calcium wolframate (CaWO$_{4}$) in Cmc2$_{1}$, orthorhombic; ML-r2SCAN meta-GGA; κ$_{L}$ (avg., isotopically pure, 300 K, r2SCAN-BTE) 3.15 W/(m K)
Cs$_{2}$MnTe$_{2}$ in Ibam, orthorhombic, T = 300 K; ML-r2SCAN+rVV10; lattice thermal conductivity κ$_{l}$ in the absence of isotopic disorder 0.74 W/(m K)
Li$_{2}$YGa$_{4}$Te$_{10}$Au$_{3}$ in Pc, monoclinic, T = 300 K; ML-r2SCAN+rVV10; lattice thermal conductivity κ$_{l}$ in the absence of isotopic disorder 0.37 W/(m K)
Sr3SiO in P-1, at 300 K; ML-r2SCAN+rVV10; lattice thermal conductivity κ$_{l}$ in the absence of isotopic disorder 1.65 W/(m K)
Gd$_{2}$GaB$_{3}$O$_{9}$ in C2, monoclinic, T = 300 K; ML-r2SCAN meta-GGA; lattice thermal conductivity κ$_{l}$ in the absence of isotopic disorder 3.8 W/(m K)
Ba$_{4}$CrTaO$_{8}$ in Cmmm, orthorhombic, T = 300 K; ML-r2SCAN+U; lattice thermal conductivity κ$_{l}$ in the absence of isotopic disorder 5.7 W/(m K)
Pb16Ti15GeO48 in I4/mmm; ML-r2SCAN meta-GGA; κ$_{L}$ (avg., isotopically pure, 300 K, r2SCAN-BTE) 1.97 W/(m K)
ordered Rb$_{0.5}$K$_{0.5}$YO$_{2}$ in Pbca, orthorhombic, temperature: 300; ML-r2SCAN+rVV10; κ$_{L}$ (avg., isotopically pure, 300 K, r2SCAN-BTE) 4.9 W/(m K)
BaMg$_{2}$(AsO$_{4}$)$_{2}$ in R$\bar{3}$, rhombohedral, T = 300 K; ML-r2SCAN meta-GGA; lattice thermal conductivity κ$_{l}$ in the absence of isotopic disorder 3.5 W/(m K)
CsLu(TeO$_{3}$)Br$_{2}$ in P2$_{1}$/c, monoclinic, temperature: 300; ML-r2SCAN meta-GGA; κ$_{L}$ (avg., isotopically pure, 300 K, r2SCAN-BTE) 0.49 W/(m K)
HfZrSnO6 in Fmmm, #69, at a temperature of 300 K; ML-r2SCAN meta-GGA; lattice thermal conductivity κ$_{l}$ in the absence of isotopic disorder 14.5 W/(m K)
Li$_{2}$ZnAt$_{4}$ in I$\bar{4}$2m, tetragonal, temperature: 300; ML-r2SCAN+rVV10; κ$_{L}$ (avg., isotopically pure, 300 K, r2SCAN-BTE) 0.82 W/(m K)
K3Al2Sb3 in Cmcm; ML-r2SCAN+rVV10; κ$_{L}$ (avg., isotopically pure, 300 K, r2SCAN-BTE) 1.16 W/(m K)
Li$_{2}$SeSnS$_{4}$ in Pc, monoclinic, T = 300 K; ML-r2SCAN meta-GGA; lattice thermal conductivity κ$_{l}$ in the absence of isotopic disorder 2.40 W/(m K)
Mg$_{6}$ZrO$_{8}$ in Fm$\bar{3}$m, cubic, T = 300 K; ML-r2SCAN meta-GGA; lattice thermal conductivity κ$_{l}$ in the absence of isotopic disorder 7.6 W/(m K)
ordered ZnSiSb$_{0.5}$As$_{1.5}$ in C2, monoclinic; ML-r2SCAN+rVV10; κ$_{L}$ (avg., isotopically pure, 300 K, r2SCAN-BTE) 17.6 W/(m K)
Ca$_{2}$PdO$_{6}$F$_{3}$ in C222$_{1}$, orthorhombic, T = 300 K; ML-r2SCAN+rVV10; lattice thermal conductivity κ$_{l}$ in the absence of isotopic disorder 2.36 W/(m K)
Mg$_{3}$PoTe$_{2}$ in P6$_{3}$mc, hexagonal, T = 300 K; ML-r2SCAN meta-GGA; lattice thermal conductivity κ$_{l}$ in the absence of isotopic disorder 7.1 W/(m K)
Y$_{3}$MoN$_{5}$ in Pbcn, orthorhombic, T = 300 K; ML-r2SCAN meta-GGA; lattice thermal conductivity κ$_{l}$ in the absence of isotopic disorder 5.1 W/(m K)
Ga$_{10}$Cu$_{3}$Ag$_{15}$B$_{8}$O$_{37}$ in Cmc2$_{1}$, orthorhombic, T = 300 K; ML-r2SCAN meta-GGA; lattice thermal conductivity κ$_{l}$ in the absence of isotopic disorder 1.20 W/(m K)
La$_{6}$CdSnSb$_{2}$As$_{6}$ in P3m1, trigonal, T = 300 K; ML-r2SCAN+rVV10; lattice thermal conductivity κ$_{l}$ in the absence of isotopic disorder 3.2 W/(m K)
BaAg$_{2}$SnS$_{4}$ in I222, orthorhombic; ML-r2SCAN+rVV10; κ$_{L}$ (avg., isotopically pure, 300 K, r2SCAN-BTE) 0.87 W/(m K)
YBiO$_{3}$ in R3c, rhombohedral; ML-r2SCAN meta-GGA; κ$_{L}$ (avg., isotopically pure, 300 K, r2SCAN-BTE) 3.4 W/(m K)
YNb(PO$_{4}$)$_{2}$(SO$_{4}$) in Cc, monoclinic, temperature: 300; ML-r2SCAN meta-GGA; κ$_{L}$ (avg., isotopically pure, 300 K, r2SCAN-BTE) 1.09 W/(m K)
CaMgF$_{4}$ in Cmc2$_{1}$, orthorhombic, T = 300 K; ML-r2SCAN meta-GGA; lattice thermal conductivity κ$_{l}$ in the absence of isotopic disorder 2.39 W/(m K)
Ag$_{2}$Zn$_{2}$O$_{3}$ in P4$_{3}$2$_{1}$2, tetragonal, T = 300 K; ML-r2SCAN meta-GGA; lattice thermal conductivity κ$_{l}$ in the absence of isotopic disorder 3.04 W/(m K)
ordered Ba$_{0.5}$Ca$_{0.5}$S in I4$_{1}$/amd, tetragonal, temperature: 300; ML-r2SCAN meta-GGA; κ$_{L}$ (avg., isotopically pure, 300 K, r2SCAN-BTE) 3.7 W/(m K)
Ca4FeZr4Ge7O28 in P1, at 300 K; ML-r2SCAN meta-GGA; lattice thermal conductivity κ$_{l}$ in the absence of isotopic disorder 1.78 W/(m K)
GaSnMoO6 in P42nm, at 300 K; ML-r2SCAN meta-GGA; lattice thermal conductivity κ$_{l}$ in the absence of isotopic disorder 14.0 W/(m K)
AlCr$_{2}$Ni$_{2}$RhO$_{8}$ in P4$_{1}$, tetragonal, T = 300 K; ML-r2SCAN+U; lattice thermal conductivity κ$_{l}$ in the absence of isotopic disorder 27.8 W/(m K)
Sb$_{2}$SiTe$_{2}$Se in Cmc2$_{1}$, orthorhombic, T = 300 K; ML-r2SCAN meta-GGA; lattice thermal conductivity κ$_{l}$ in the absence of isotopic disorder 1.43 W/(m K)
H$_{6}$TeO$_{6}$ in P2$_{1}$, monoclinic, T = 300 K; ML-r2SCAN meta-GGA; lattice thermal conductivity κ$_{l}$ in the absence of isotopic disorder 3.11 W/(m K)